Output of a DFT surrogate for possibly hypothetical materials

ML-r2SCAN meta-GGA run on Hf3CrAl8 in P4/mbm finished: imaginary part of the interband dielectric function at 1 eV = 39.6
ML-r2SCAN meta-GGA run on YCaZn10 in Pmmm finished: imaginary part of the interband dielectric function at 1 eV = 23.3
ML-r2SCAN meta-GGA run on La-Al-Pd-Au compound La42Al8Pd3Au14 in #71 finished: imaginary part of the interband dielectric function at 1 eV = 42.1
ML-r2SCAN meta-GGA run on CaMn2Al3In3Ni in Cmmm finished: imaginary part of the interband dielectric function at 1 eV = 37.5
ML-r2SCAN meta-GGA run on Al2IrLa2Pt2Sn in #149 finished: imaginary part of the interband dielectric function at 1 eV = 28.2
ML-r2SCAN meta-GGA run on Mg5ZnGa2 in I4/mcm finished: imaginary part of the interband dielectric function at 1 eV = 67
ML-r2SCAN meta-GGA run on Y-Bi-Rh-Pd compound YBiRhPd in #216 finished: imaginary part of the interband dielectric function at 1 eV = 25.7
ML-r2SCAN meta-GGA run on Y-Sc-Ga compound YScGa4 in #71 finished: imaginary part of the interband dielectric function at 1 eV = 15.2
ML-r2SCAN meta-GGA run on La-Co-Ru compound La6CoRu2 in #189 finished: imaginary part of the interband dielectric function at 1 eV = 46.3
ML-r2SCAN meta-GGA run on AlLi3Sn2 in C2/m finished: imaginary part of the interband dielectric function at 1 eV = 21.3
ML-r2SCAN meta-GGA run on CuPdLuS2 (copper palladium lutetium sulfide) in #36 finished: imaginary part of the interband dielectric function at 1 eV = 7.9
ML-r2SCAN meta-GGA run on Sr-Mn-Au compound Sr2MnAu6 in #164 finished: imaginary part of the interband dielectric function at 1 eV = 36.4